- SrGaWO5 in C2/c: ML-r²SCAN+U 12 component of the elastic stiffness tensor in Voigt notation 82 GPa
- CuGaSeS in I212121: ML-hybrid DFT (HSE06) n_max − n_min 0.016